Neither calculated nor measured, every value below is a machine-learned model's estimate of what the named method would find. Some random noise has been added.

Question: For interstitial H held at a single B2V defect in diamond cubic silicon (Fd3̄m, No. 227), what is the trapping energy (energy released when the neutral cluster binds one more neutral interstitial) in ML-predicted DFT-HSE06? Answer: 2.9 eV.
If you need the binding energy for the nearest-neighbour configuration of substitutional Nb on the Te site and C occupying one Mo site in monolayer MoTe$_2$ (remark: all defects neutral), ML-predicted DFT-HSE06 gives 2.88 eV.
If you need the segregation energy per dopant atom for the Sn_Si substitutional defect at the buried interface of Sr (fcc)-covered Si(100) (remark: an idealized interface), ML-predicted DFT-r2SCAN gives about -0.4 eV.
For the E_b (isolated defects minus complex) for neutral pair from neutral constituents of a defect pair of Sb replacing Te and Ti in an interstitial position in zinc telluride, ML-predicted DFT-HSE06 yields about 2.6 eV.
The ML-predicted DFT-HSE06 functional places the full dissociation energy (cost of separating the cluster into a vacancy and individual dopants, all neutral) for the vacancy-dopant cluster Mg2BeV in α-germanium at 3.09 eV.
We consider Ag at an interstitial site next to a Re-on-In substitution in zinc-blende indium phosphide, for which the ML-predicted DFT-HSE06 binding energy of the complex (isolated defects minus complex) for neutral pair from neutral constituents is 0.1 eV.
The ML-predicted DFT-HSE06 functional places the complex binding energy (neutral defects, positive means attraction) for C on O's site next to F on O's site in alpha-SnO (P4/nmm) at about 1.1 eV.
Result for the S2Zn2V cluster in diamond cubic silicon (remark: all defects neutral), ML-predicted DFT-HSE06 level, total binding energy: about 9.09 eV.
The ML-predicted DFT-HSE06 data give the binding energy (positive if they attract) (between neutral defects) for the C_i-O_Ge associate in diamond-cubic Ge as 2.81 eV.
This section concerns a vacancy of Si next to O on Ge's site in zinc-blende SiGe (F-43m, an ordered alloy), whose pair binding energy (neutral pair from neutral constituents, > 0 is attractive) in ML-predicted DFT-HSE06 is about 1.79 eV.
The binding energy (positive means attraction) for neutral pair from neutral constituents that ML-predicted DFT-HSE06 assigns to interstitial F next to interstitial Ti in diamond cubic Si (Fd-3m) is about 0.88 eV.
